Surrogate-model predictions

ML-HSE06 gives P_i diffusion in bixbyite Y2O3 (q=-1) a migration barrier of 1.47 eV.
surrogate r²SCAN predicts that Ge_i diffusion in orthorhombic Si2N2O (q=+1) has a migration barrier of 0.72 eV.